Machine-learning estimates, not calculations

[ML-predicted r2SCAN+rVV10] Pmmn Cu₃Sn (021)/Im3̄m Cr (110) stack: work of separation = 3.32 J/m²
[ML-predicted r2SCAN+rVV10] Fm3̄m PtIn₂ (110)/R3̄m RbPrSe₂ (101̄4) stack (remark: this method failed a lab check: work of separation): work of separation = 0.72 J/m²
[ML-predicted r2SCAN+rVV10] P4/mmm TiAlN₂ (001) [rock salt (100)]/Fm3̄m Co₂FeAl (111) stack: work of separation = 3.3 J/m²
[ML-predicted r2SCAN+rVV10] P63/mmc Ru(0001) on P4/mcc NbTe4(111): work of separation = 2.55 J/m²
[ML-predicted r2SCAN+rVV10] Fd3̄m LaRu₂ (111)/Fm3̄m CoSi₂ (111) stack: work of separation = 3.09 J/m²
[ML-predicted r2SCAN+rVV10] Pm3̄m ZrRh₃ (111)/4H SiC (112̄0) stack (remark: this method failed a lab check: work of separation): work of separation = 4.28 J/m²
[ML-predicted r2SCAN+rVV10] P6̄m2 WN (101̄0)/Pa3̄ CuS₂ (110) stack: work of separation = 0.54 J/m²
[ML-predicted r2SCAN+rVV10] YAlO₃ (001) with a Pt (001) overlayer (remark: this method failed a lab check: a work of adhesion's change between two substrates): work of separation = 1.64 J/m²
[ML-predicted r2SCAN+rVV10] Fm3̄m ZrC (100)/Pcca BiGaO₃ (100) stack (remark: this method failed a lab check: work of separation): work of separation = 1.5 J/m²
[ML-predicted r2SCAN+rVV10] Fm3̄m Ag (111)/Cmcm YGe (001) stack: work of separation = 1.65 J/m²
[ML-predicted r2SCAN+rVV10] Pnma Sr₂Si (100)/Pca2₁ HfO₂ (100) stack: work of separation = 0.99 J/m²
[ML-predicted r2SCAN+rVV10] I4/mmm In (110)/I4₁22 CdAs₂ (100) stack (remark: this method failed a lab check: work of separation): work of separation = 0.95 J/m²
[ML-predicted r2SCAN+rVV10] MgB-terminated MgB₂ (101̄4) with an Ir (001) overlayer (remark: this method has passed no lab check, and failed one on pairs that react): work of separation = 4.24 J/m²
[ML-predicted r2SCAN+rVV10] P4/mmm TiAl (101)/I4₁/amd Zr₉S₂ (101) stack: work of separation = 3.06 J/m²
[ML-predicted r2SCAN+rVV10] P41212 SiO2(001) on R-3m BaNiF6(10-10): work of separation = 1.46 J/m²
[ML-predicted r2SCAN+rVV10] Ibam Ti₆Ge₅ (010)/P6/mmm YSi₂ (101̄0) stack: work of separation = 2.47 J/m²